Estimated by a model fitted to DFT

| Compound | Symmetry | System | Theory | Remark | Result |
|---|---|---|---|---|---|
| silicon | - | N on the Si site paired with a Co interstitial | estimated HSE06 | - | charge-neutral pair binding energy 1.74 eV |
| α-quartz SiO2 | - | Al occupying one Si site as a nearest neighbour of Se on the O sublattice | ML-HSE06 | - | neutral-state association energy 2.06 eV |
| cubic Sc2O3 | Ia-3 | F on O's site next to Sb on Sc's site | estimated HSE06 | shallow levels aren't counted | thermodynamic +3/+1 level above the valence band 2.96 eV |
| ceria (CeO2) | Fm-3m | substitutional La on the Ce sublattice paired with a H interstitial | ML-predicted HSE06 | - | fixed-charge binding energy (q = 0) 0.4 eV |
| HfO2 | Pca21 | Y_int^+3, polar orthorhombic | surrogate r2SCAN | - | migration barrier 2.49 eV |
| TiO2 | - | mobile interstitial Bi, q = +5, rutile | ML-predicted r2SCAN | - | migration barrier 1.73 eV |
| bulk 2H-MoS2 | - | 1NN complex of the Na interstitial with a vacancy left by a missing Mo atom | ML-HSE06 | shallow levels aren't counted | transition level above valence band (-1/-2) 0.86 eV |
| bixbyite Y2O3 | - | B(i)^+1 | estimated r2SCAN | - | long-range migration barrier 1.44 eV |
| CdTe | - | O on the Te site paired with a Te vacancy with charge +4, zinc-blende | surrogate r2SCAN | - | activation energy for migration 1.02 eV |
| alpha-quartz GeO2 | - | Be on Ge's site next to Li on Ge's site | surrogate HSE06 | shallow levels aren't counted | transition level above valence band (-4/-5) 4.72 eV |
| bulk hexagonal BN | - | Sr substituting for B beside In substituting for B | ML-HSE06 | shallow levels aren't counted | +1/0 level relative to the VBM 1.76 eV |
| SiC | F-43m | Ba_Si bound to a nearest-neighbour Si vacancy in the +2 charge state, 3C | ML-estimated HSE06 | - | energy barrier for diffusion (excluding formation) 6.12 eV |
| ZrSiO4 | I41/amd | vacancy on the Si site paired with a Mn_i interstitial | surrogate HSE06 | - | energy lowering upon pairing, v_Si(-4) + Mn_i(+1) → v_Si–Mn_i(-3) 3.77 eV |
| θ-Al2O3 | - | mobile interstitial Cu carrying total charge +2 | ML-r2SCAN | - | kinetic barrier to long-range diffusion 0.26 eV |
| bixbyite In2O3 | - | nearest-neighbor pair of a H_i interstitial and a Cr atom at an interstitial site | surrogate HSE06 | - | binding energy, neutral complex from neutral partners 0.4 eV |
| La2O3 | - | Cd_La with a neighbouring V_La [-4], hexagonal | ML-estimated HSE06 | - | hopping barrier for long-range diffusion 1.4 eV |
| CaF2 | Fm-3m | interstitial S atom carrying total charge +2, fluorite-type | surrogate r2SCAN | - | migration enthalpy 1.2 eV |
| zinc-blende InP | F-43m | Ga_P-O_P pair | ML-predicted HSE06 | shallow levels aren't counted | transition level above valence band (0/-1) 0.86 eV |
| ZnS | F-43m | interstitially diffusing Sb [-1], zinc-blende | surrogate r2SCAN | - | migration barrier 0.75 eV |
| rutile SnO2 | - | one Nb atom in place of a host Sn atom immediately neighbouring one K atom in an interstitial position | estimated HSE06 | - | neutral complex dissociation energy -0.23 eV |
| wurtzite ZnO | P63mc | first-neighbour pair formed by Ta substituting for Zn and a vacancy left by a missing O atom | surrogate HSE06 | shallow levels aren't counted | transition level above valence band (+3/+2) 1.66 eV |
| wurtzite GaN | - | Si-on-N substitution immediately neighbouring the N monovacancy | ML-HSE06 | - | binding energy with the Fermi level at the conduction band's bottom 0.87 eV |
| zircon-type HfSiO4 | - | vacant O site and Ba at a site normally held by Hf side by side | ML-HSE06 | shallow levels aren't counted | thermodynamic charge transition level (-2/-4) from the valence band 7.12 eV |
| beta-Ga2O3 | C2/m | Ca on Ga's site next to a vacancy of Ga | ML-estimated HSE06 | - | E_B (neutral) 1.84 eV |
| CuAu-I ordered InGaAs2 | P-4m2 | Ge on the Ga site next to Mo replacing a Ga atom, an ordered alloy | ML-estimated HSE06 | - | binding energy (positive if they attract) (Ge_Ga(+1) + Mo_Ga(+1) → Ge_Ga–Mo_Ga(+2)) -0.27 eV |
| C | Fd-3m | interstitial K next to interstitial vanadium (V, which isn't a vacancy) | ML-predicted HSE06 | shallow levels aren't counted | E(3+/2+) - E_VBM 1.06 eV |
| diamond-cubic Ge | - | Al_Ge-Zn_Ge complex | ML-predicted HSE06 | - | binding energy (positive if they attract) (Al_Ge(-1) + Zn_Ge(-2) + h⁺ → Al_Ge–Zn_Ge(-2)) -0.41 eV |
| cuprite Cu2O | - | nearest-neighbor pair of a hydrogen atom at an interstitial site and a calcium atom occupying a copper site | estimated HSE06 | shallow levels aren't counted | +1/0 transition level relative to the CBM (downward) 1.36 eV |
| β-Si3N4 | - | C on Si's site next to Mg on Si's site | ML-predicted HSE06 | - | binding energy of the pair in charge state -2 0.62 eV |
| HfZrO4 | Pc | indium on the zirconium site next to a sodium interstitial, an ordered alloy | ML-predicted HSE06 | shallow levels aren't counted | ε(0/-2) referenced to the valence band edge 5.37 eV |
| wurtzite AlN | - | In_Al-S_N pair | ML-HSE06 | - | charge-neutral pair binding energy 0.2 eV |
| Pt | Fm-3m | Cl migration by the vacancy mechanism, fcc, on Pt's site, paired with a vacancy of Pt | ML-r2SCAN | - | migration enthalpy 0.86 eV |